Machine-learning estimates, not calculations

| Crystal | Functional | Remark | Result |
|---|---|---|---|
| TiAl(101) on N-ended Ti3AlN(001) (antiperovskite structure) | ML-predicted r2SCAN+rVV10 | this method has passed no lab check, and failed one on pairs that react | work of separation (WoS) 3.07 J/m2 |
| P63/mmc Dy(10-10) on Cmcm ZrSi2(021) | ML-predicted r2SCAN+rVV10 | - | work of interfacial separation 2.94 J/m2 |